Formula; Theory; Remark; Result
Pnma TiSi(001) on P-3m1 MgBe2N2(0001), fit 3; ML-r²SCAN+rVV10 with HSE06 band edges; this method failed a lab check; Schottky barrier to the conduction band 3.23 eV
crystalline W3TaN4/alumina stack, with 7 interfacial O atoms per nm²; ML-r2SCAN meta-GGA; "a learned potential made the glass; this method failed a lab check"; effective metal work function 5.59 eV